# Learned estimates of DFT results for materials that may not exist

We ran ML-r²SCAN on non-crystalline (Ta2O5)0.607(Nb2O5)0.179(SiO2)0.214 (remark: a learned potential made the glass) and found that its static relative permittivity εr is 17.

When non-crystalline (La2O3)0.74(Al2O3)0.11(Ta2O5)0.08(Bi2O3)0.07 is calculated with ML-r²SCAN (remark: a learned potential made the glass), the static relative permittivity εr is 25.